Learned estimates of DFT results (not simulated directly):

compound, space group, case, theory, remark, result
two-layer Zn3In2S6, -, -, ML-r²SCAN+rVV10, this method failed a lab check, work of adhesion 0.501 J m⁻²
orthorhombic ordered Ba1.5Sr1.5CrN4, "Pmn21, #31", vanadium-on-Cr substitution, ML-HSE06, further charges may be stable, E(0/-1) - E_VBM 0.74 eV
orthorhombic PbTm2S4, "Pnma, #62", -, ML-r2SCAN, -, static relative permittivity 44.3
InGaSb (In content 25%)/AlGaSb (Al content 25%) on InP(001), -, -, ML-HSE06+SOC, this method failed a lab check, ΔEv (first layer relative to the second layer) 0.21 eV
tetragonal GaSnBi2(111) surface, "P4/mmm, #123", -, ML-r²SCAN+rVV10, -, work function Φ 4.15 eV
tetragonal MnAlSi, "I4mm, #107", Ge-on-Si substitution (Ge_Si), ML-r²SCAN with HSE06 band edges, further charges may be stable, E(0/-1) - E_VBM 1.62 eV
"film of fcc Au(111) on cubic CuI(111)A, coincidence cell 3", -, -, ML-r²SCAN+rVV10, this method failed a lab check, interfacial work of separation 0.85 J m⁻²
tetragonal Sc3Ta3Mn4W2C12, "P4/mmm, #123", -, ML-r2SCAN, -, K0 238 GPa
amorphous Ge14S86, -, -, ML-r²SCAN+D3, a learned potential made the glass, energy of formation per atom -0.07 eV per atom
film of rhombohedral KLaO2(10-14) on orthorhombic Sr3GeO(100), -, -, ML-r²SCAN+rVV10, this method failed a lab check, interfacial work of separation 0.64 J m⁻²
monoclinic Hf2Ni7(110) surface, "C2/m, #12", -, ML-r2SCAN, -, work function Φ 4.17 eV
monoclinic La8Zn2Ga2Se15S2, "Pm, #6", -, ML-r²SCAN and r²SCAN+rVV10, -, clamped-ion dielectric permittivity ε(∞) 7.53
cubic NiMnSb(100) contact to cubic SiC2N4(100), -, -, ML-r²SCAN+rVV10 with HSE06 band edges, this method failed a lab check, n-type Schottky barrier 3.13 eV
monoclinic Ca5Ge2N6, "C2/c, #15", Ge self-interstitial (Ge_i), ML-r²SCAN with HSE06 band edges, further charges may be stable, E(0/-1) - E_VBM 2.25 eV
orthorhombic CoCu, "Immm, #71", -, ML-r2SCAN, -, ρ(300 K) 3.23 μΩ cm
K3TlSb4O12, C2, interstitial Sb, ML-HSE06, further charges may be stable, E(0/-1) - E_VBM 2.88 eV